A fitted model's guesses for real and hypothetical materials (not calculations).

Calculations on CaPdBi2 (P2/m, no. 10) with ML-r²SCAN yield an interband part of Im ε(ω) at a photon energy of 1.25 eV of 27.9.
With ML-r²SCAN, we obtain for Cr4FeW2 (C2, no. 5) a Fermi-level spin polarization of -3 %.
Calculations on BaRhAs (P213, no. 198) with ML-r²SCAN yield a bulk modulus (K) of 77 GPa.
Calculations on Ca3BiN (P63/mmc, no. 194) (at a temperature of 300 K) with ML-r2SCAN+rVV10 yield a lattice contribution to the thermal conductivity of 5.4 W/(m K).
Calculations on Zr2N2Te (P63/mmc, no. 194) with ML-r²SCAN yield a κL,min of 1.04 W/(m K).
With ML-r2SCAN+rVV10 shifted to the HSE06 gap, we obtain for C6H4IrNO2Pb (C2/c, no. 15) an ideal PCE at 0.5 μm absorber thickness (direct transitions only) of 5.2 %.
Calculations on Pt2VO2F5 (P-1, no. 2) with ML-r2SCAN shifted to the HSE06 gap yield an ideal PCE at 0.5 μm absorber thickness (direct transitions only) of 21.8 %.
Calculations on MgAs2S4 (Cccm) with ML-r²SCAN yield a max. polar LO freq. of 385 cm-1.
Calculations on Nb2Rh4Sc (C2/m) with ML-r²SCAN yield a σ_abs/V for a small spherical nanoparticle in water at λ = 700–1350 nm of 3.74 μm²/μm³.
With ML-r2SCAN+rVV10, we obtain for Li2Se(111) [Fm-3m] covered by KCuO2(110) [Cmcm] an interfacial dipole energy of -1.37 eV.
Calculations on Sb6C3N (R-3, no. 148) with ML-r²SCAN yield an interband part of Im ε(ω) at a photon energy of 0.75 eV of 15.2.
Calculations on GdO(NO3) (Ibca) with ML-optB86b-vdW yield a ρ of 5.17 g/cm3.
With ML-r2SCAN+rVV10 and r2SCAN, we obtain for Al2AsSb (I-42d, no. 122) an electron Fröhlich parameter αe of 0.159.
With ML-r2SCAN+rVV10, we obtain for Zn(0001) on a LaInO3(010) (orthorhombic perovskite structure) substrate (remark: this method failed a lab check) a wetting angle θ of 0 °.
Calculations on K2VBr4 (P4/mmm) with ML-r2SCAN+U+rVV10 yield a gap to the next-higher conduction band in the same spin channel of 0.08 eV.
With ML-r²SCAN, we obtain for LaCoMo2 (P41, no. 76) an elastic constant C11 of 192 GPa.